Estimated by a model fitted to DFT

We ran surrogate r2SCAN+rVV10 on LaMg(110)/SrNb2O6(010) (remark: this method failed a lab check: work of separation) and found that its work of separation per unit area is 1.94 J/m^2.

When Ca3BiN(100)/Ba2ZnSb2(010) is calculated with surrogate r2SCAN+rVV10, the work of separation per unit area is 0.75 J/m^2.

When Au(110)/SrMg2Bi2(0001) is calculated with surrogate r2SCAN+rVV10 (remark: this method failed a lab check: work of separation), the work of separation per unit area is 1.87 J/m^2.

When Cu2ZnSiTe4(103)/hexagonal MoTe2(0001) is calculated with surrogate r2SCAN+rVV10, the work of separation per unit area is 0.25 J/m^2.

We ran surrogate r2SCAN+rVV10 on Ti6O(0001)/Li3As(10-10) (remark: this method failed a lab check: work of separation) and found that its work of separation per unit area is 1.6 J/m^2.

When Zr5Si3(10-10)/NdScO3(100) is calculated with surrogate r2SCAN+rVV10 (remark: this method failed a lab check: work of separation), the work of separation per unit area is 2.42 J/m^2.

We ran surrogate r2SCAN+rVV10 on HfGe2(021)/Yb(110) and found that its work of separation per unit area is 2.27 J/m^2.

When the Ti-ended Ti2SnC(0001)/Pd(001) interface is calculated with surrogate r2SCAN+rVV10 (remark: this method has passed no lab check, and failed one on pairs that react), the interface separation energy is 5.62 J/m^2.

When YbIn(111)/Bi(0001) is calculated with surrogate r2SCAN+rVV10, the work of separation per unit area is 1.11 J/m^2.

When RuO2(110)/CsHgF3(100) is calculated with surrogate r2SCAN+rVV10 (remark: this method failed a lab check: work of separation), the work of separation per unit area is 1.33 J/m^2.

We ran surrogate r2SCAN+rVV10 on BaSrTi2O6(110) [perovskite (100)]/Ar(100) and found that its work of separation per unit area is 0.16 J/m^2.

When P-3m1 Hf2N2S(0001) on F-43m BP(110) is calculated with surrogate r2SCAN+rVV10, the work of separation per unit area is 1.56 J/m^2.

We ran surrogate r2SCAN+rVV10 on cubic GeTe(111)/cubic CdSe(111)A and found that its work of separation per unit area is 0.62 J/m^2.

We ran surrogate r2SCAN+rVV10 on Pm-3m TmAu(100) on C2/c BiVO4(010) (remark: this method failed a lab check: work of separation) and found that its work of separation per unit area is 2.87 J/m^2.

When the rutile-structured SiO2(110)/Be(0001) interface is calculated with surrogate r2SCAN+rVV10 (remark: this method failed a lab check: a work of adhesion's change between two substrates), the interface separation energy is 0.77 J/m^2.

When the corundum-structured Ga2O3(11−20)/Cr(110) interface is calculated with surrogate r2SCAN+rVV10 (remark: this method failed a lab check: a work of adhesion's change between two substrates), the interface separation energy is 2.76 J/m^2.

We ran surrogate r2SCAN+rVV10 on Fe2O3(01-12)/RhF3(01-12) and found that its work of separation per unit area is 1.67 J/m^2.

When AlGaN2(010) [wurtzite (10-10)]/HgCdO2(100) is calculated with surrogate r2SCAN+rVV10, the work of separation per unit area is 1.04 J/m^2.

When WC(10-10)/TaAs(001) is calculated with surrogate r2SCAN+rVV10, the work of separation per unit area is 5.11 J/m^2.

We ran surrogate r2SCAN+rVV10 on TiB2(0001)/Ir4Si5(001) and found that its work of separation per unit area is 5.08 J/m^2.

We ran surrogate r2SCAN+rVV10 on NbTe2(20-1)/Sr(0001) and found that its work of separation per unit area is 1.54 J/m^2.

We ran surrogate r2SCAN+rVV10 on I4/mcm Mo5Si3(101) on Pm-3m ScRh3(111) and found that its work of separation per unit area is 4.58 J/m^2.

We ran surrogate r2SCAN+rVV10 on Fm-3m RbI(110) on P63/mmc SrIn2P2(0001) and found that its work of separation per unit area is 0.5 J/m^2.

When Tl(10-10)/Ta2O5(100) is calculated with surrogate r2SCAN+rVV10 (remark: this method failed a lab check: work of separation), the work of separation per unit area is 0.52 J/m^2.

When Pm-3m MgPd(110) on Cmcm AgCuS(100) is calculated with surrogate r2SCAN+rVV10 (remark: this method failed a lab check: work of separation), the work of separation per unit area is 1.53 J/m^2.

When Cu2SnS3(010)/BeTe(110) is calculated with surrogate r2SCAN+rVV10, the work of separation per unit area is 1.33 J/m^2.

When Pnma Sr3GeO(010) on R-3m NaRhO2(10-14) is calculated with surrogate r2SCAN+rVV10, the work of separation per unit area is 1.11 J/m^2.

When Mo(110)/BeF2(10-10) is calculated with surrogate r2SCAN+rVV10 (remark: this method failed a lab check: work of separation), the work of separation per unit area is 0.79 J/m^2.

We ran surrogate r2SCAN+rVV10 on Tm(0001)/YB2(10-11) and found that its work of separation per unit area is 2.72 J/m^2.

We ran surrogate r2SCAN+rVV10 on Cr2AlC(0001)/TaSi2(0001) and found that its work of separation per unit area is 5.67 J/m^2.

When Mo2C(101)/MoSi2(101) is calculated with surrogate r2SCAN+rVV10, the work of separation per unit area is 4.05 J/m^2.

When ThRh3(110)/Ba2ZnSb2(010) is calculated with surrogate r2SCAN+rVV10 (remark: this method failed a lab check: work of separation), the work of separation per unit area is 2.06 J/m^2.